# Properties predicted by machine learning for real and hypothetical materials (not calculations)

According to ML-r²SCAN+rVV10, trigonal Pd₃Sb₂S₈ [P3̄m1] (temp. 300 K) has a lattice thermal conductivity κ_pure of isotopically pure material of 3.00 W/mK.